Al0.625Ga0.375As0.375Sb0.625/GaSb on GaSb(001) by ML-HSE06+SOC (remark: this method failed a lab check) → valence-band offset (first layer minus the second layer) -0.37 eV
In0.5625Al0.4375As/InAs0.8125P0.1875 on In0.5Ga0.5Sb(001) by ML-HSE06+SOC (remark: this method failed a lab check) → valence-band offset (first layer minus the second layer) -0.03 eV
ZnTe/GaP0.125As0.875 heterojunction grown on GaSb(001) by ML-HSE06+SOC (remark: this method failed a lab check) → valence-band offset (first layer minus the second layer) -0.40 eV
ZnSe0.875S0.125/GaSb0.1875As0.8125 heterojunction grown on InP(001) by ML-HSE06+SOC (remark: this method failed a lab check) → valence-band offset (first layer minus the second layer) -1.05 eV
In0.0625Al0.75Ga0.1875Sb/Al0.125Ga0.875As0.375Sb0.625 heterojunction grown on Al0.75Ga0.25Sb(001) by ML-HSE06+SOC (remark: this method failed a lab check) → valence-band offset (first layer minus the second layer) -0.25 eV
Ge/Cd0.1875Mg0.8125S0.9375Te0.0625 heterojunction grown on InP(001) by ML-HSE06+SOC (remark: this method failed a lab check) → valence-band offset (first layer minus the second layer) 2.19 eV
Ge/GaAs0.8125P0.1875 on GaP0.9375Sb0.0625(001) by ML-HSE06+SOC (remark: this method failed a lab check) → valence-band offset (first layer minus the second layer) 0.72 eV
In0.875Al0.125As0.6875P0.3125/In0.625Ga0.375As0.5P0.5 heterojunction grown on InP(001) by ML-HSE06+SOC (remark: this method failed a lab check) → valence-band offset (first layer minus the second layer) 0.04 eV
In0.125Al0.75Ga0.125N/Al0.875Ga0.125N on GaN(0001) by ML-HSE06+SOC (remark: this method failed a lab check) → valence-band offset (first layer minus the second layer) 0.09 eV
Ga0.125Al0.875As/Ga0.3125Al0.6875As heterojunction grown on Al0.3125Ga0.6875As(001) by ML-HSE06+SOC (remark: this method failed a lab check) → valence-band offset (first layer minus the second layer) -0.11 eV
In0.3125Al0.5Ga0.1875As/In0.625Al0.375P on InP(001) by ML-HSE06+SOC (remark: this method failed a lab check) → valence-band offset (first layer minus the second layer) 0.30 eV
In0.75Al0.25As0.625Sb0.375/In0.875Al0.125As0.5625P0.4375 heterojunction grown on GaSb(001) by ML-HSE06+SOC (remark: this method failed a lab check) → valence-band offset (first layer minus the second layer) 0.34 eV